Estimates, from a fitted model

# ML-estimated c lattice parameter [Å]; ML-estimated thermal conductivity [W/(m K)]; ML-estimated average atomic volume [Å³/atom]; ML-estimated bulk modulus [GPa]
K2WS8 (R-3c, No. 167): 11.7 1.11 25.2 17
NdMn0.55Ni1.45Si2 (I4/mmm, No. 139): 11.0 14.2 15.91 120
I4/mmm Ba4Sr4K3Ni6O19: 17.8 1.67 14.38 90
Co2.2Fe0.8Ge2S2 (R-3m, No. 166): 11.5 3.18 13.77 130
Ba2NCl (R-3m, No. 166): 25.0 1.30 27.5 43
EuCo2Sn9 (P6/mmm, No. 191): 6.9 11.0 23.1 68
Sr2ZnTe2Br2 (I4/mmm, No. 139): 17.0 0.78 32.3 30
TaBe12 (I4/mmm, No. 139): 4.47 56 8.69 140